Surrogate-model predictions

ML-r2SCAN+rVV10 gives Fm-3m Rh(100) on Im-3m Nb(110) an interfacial work of separation of 6.15 J/m2.
ML-r2SCAN+rVV10 predicts that a TbMg(110) (Pm-3m)/CeO2(110) (Fm-3m) junction (remark: this method failed a lab check: work of separation) has an interfacial work of separation of 2.7 J/m2.
ML-r2SCAN+rVV10 predicts that I41/amd Mo2N(001) on Im-3m Li(111) has an interfacial work of separation of 2.06 J/m2.
ML-r2SCAN+rVV10 predicts that a BaAg2(011) (Imma)/NbN(10-10) (P-6m2) junction has an interfacial work of separation of 1.53 J/m2.
ML-r2SCAN+rVV10 gives a ZrPtGe(001) (Pnma)/TiAl(001) (P4/mmm) junction an interfacial work of separation of 4.37 J/m2.
ML-r2SCAN+rVV10 predicts that a Sr3P4(010) (Fdd2)/FeP2(101) (Pnnm) junction has an interfacial work of separation of 1.29 J/m2.
ML-r2SCAN+rVV10 gives a W(111) (Pm-3n)/PtS2(0001) (P-3m1) junction (remark: this method failed a lab check: work of separation) an interfacial work of separation of 2.83 J/m2.
ML-r2SCAN+rVV10 gives baddeleyite-type HfO2(−111) covered by Ce(111) (remark: this method failed a lab check: a work of adhesion's change between two substrates) an interfacial work of separation of 1.91 J/m2.
ML-r2SCAN+rVV10 gives Fd-3m LaRu2(100) on C2/c BiO2(100) (remark: this method failed a lab check: work of separation) an interfacial work of separation of 4.89 J/m2.
ML-r2SCAN+rVV10 predicts that a Cu2CdGeTe4(110) (I-42m)/NdN(100) (Fm-3m) junction has an interfacial work of separation of 1 J/m2.
ML-r2SCAN+rVV10 gives a Mg(10-10) (P63/mmc)/Y2C(0001) (R-3m) junction an interfacial work of separation of 1.73 J/m2.
ML-r2SCAN+rVV10 gives V-terminated VB2(0001) covered by Fe(110) (remark: this method has passed no lab check, and failed one on pairs that react) an interfacial work of separation of 5.61 J/m2.
ML-r2SCAN+rVV10 predicts that a TaC(100) (Fm-3m)/RbYS2(10-11) (R-3m) junction (remark: this method failed a lab check: work of separation) has an interfacial work of separation of 0.42 J/m2.
ML-r2SCAN+rVV10 gives P6/mmm TaB2(10-11) on Fm-3m K2Se(110) (remark: this method failed a lab check: work of separation) an interfacial work of separation of 0.79 J/m2.
ML-r2SCAN+rVV10 predicts that Pd2Si(10−11) covered by Co(0001) (remark: this method has passed no lab check, and failed one on pairs that react) has an interfacial work of separation of 2.98 J/m2.
ML-r2SCAN+rVV10 gives a ThN(111) (Fm-3m)/KBr(100) (Fm-3m) junction (remark: this method failed a lab check: work of separation) an interfacial work of separation of 0.3 J/m2.
ML-r2SCAN+rVV10 predicts that Fm-3m CoSi2(110) on Fdd2 Sr3P4(100) (remark: this method failed a lab check: work of separation) has an interfacial work of separation of 1.61 J/m2.
ML-r2SCAN+rVV10 gives Ni(001) on ZrSi(111) (FeB structure) (remark: this method has passed no lab check, and failed one on pairs that react) an interfacial work of separation of 4.13 J/m2.
ML-r2SCAN+rVV10 predicts that α-cristobalite-type SiO2(111) covered by RuAl(110) (remark: this method failed a lab check: a work of adhesion's change between two substrates) has an interfacial work of separation of 0.98 J/m2.
ML-r2SCAN+rVV10 gives β-gallia-type Ga2O3(100) covered by Sr(001) (remark: this method failed a lab check: a work of adhesion's change between two substrates) an interfacial work of separation of 1.13 J/m2.
ML-r2SCAN+rVV10 gives a Ga(100) (Cmce)/LaRh(001) (Cmcm) junction an interfacial work of separation of 2.39 J/m2.
ML-r2SCAN+rVV10 gives a MgB2(0001) (P6/mmm)/Ac(111) (Fm-3m) junction an interfacial work of separation of 3.69 J/m2.
ML-r2SCAN+rVV10 gives a TaB(111) (Cmcm)/CoGa3(100) (P42/mnm) junction an interfacial work of separation of 3.32 J/m2.
ML-r2SCAN+rVV10 predicts that a SrMg2Bi2(0001) (P-3m1)/Cs2Se3(110) (Cmc21) junction has an interfacial work of separation of 0.43 J/m2.
ML-r2SCAN+rVV10 gives Au(001) on Ta2Si(101) (CuAl2 structure) (remark: this method has passed no lab check, and failed one on pairs that react) an interfacial work of separation of 3.27 J/m2.
ML-r2SCAN+rVV10 predicts that an Ag2BaSnS4(001) (I222)/Y2Ge2O7(001) (P43212) junction has an interfacial work of separation of 0.65 J/m2.
ML-r2SCAN+rVV10 gives P63/mmc PtSn(10-11) on Pm-3m ThTe(110) an interfacial work of separation of 2.58 J/m2.
ML-r2SCAN+rVV10 gives a Nb(110) (Im-3m)/Ti(10-11) (P63/mmc) junction an interfacial work of separation of 4.25 J/m2.
ML-r2SCAN+rVV10 predicts that Im-3m Ta(110) on Pnnm PtGe2(010) has an interfacial work of separation of 3.76 J/m2.
ML-r2SCAN+rVV10 gives a Ti2GaC(0001) (P63/mmc)/SrTiO3(100) (Pm-3m) junction (remark: this method failed a lab check: work of separation) an interfacial work of separation of 3.28 J/m2.
ML-r2SCAN+rVV10 gives a HfMo2(110) (Fd-3m)/Li(100) (Im-3m) junction an interfacial work of separation of 2.12 J/m2.
ML-r2SCAN+rVV10 predicts that a ScSb(100) (Fm-3m)/Pb(111) (Fm-3m) junction has an interfacial work of separation of 0.81 J/m2.